Approximate values from a learned model for known or invented materials:

With ML-r²SCAN+rVV10, we obtain for MoMgNa4O6 (11-1) (C2, no. 5) a surface energy γ of 0.97 J/m2.
Calculations on the (111) surface of Ga2Ti2O7 (C2/m) with ML-r²SCAN+U yield a surface energy γ of 0.96 J/m2.
Calculations on Ag2Rh3Ti (01-1) (P1, no. 1) with ML-r²SCAN+rVV10 yield a surface energy γ of 1.93 J/m2.
With ML-r²SCAN, we obtain for the (01-2) surface of Sc5C2Br9 (P-1) a surface energy γ of 0.13 J/m2.
With ML-r²SCAN, we obtain for SnZnCuTlS4 (11-2) (P2_1/c, no. 14) a surface energy γ of 0.29 J/m2.
With ML-r²SCAN, we obtain for the (001) surface of RbZnAsO4 (P21) a surface energy γ of 0.41 J/m2.
With ML-r²SCAN, we obtain for In2Ti5Hf (001) (I4/mmm, no. 139) a surface energy γ of 1.61 J/m2.
With ML-r²SCAN, we obtain for PdPtSi (100) (F-43m, no. 216) a surface energy γ of 1.44 J/m2.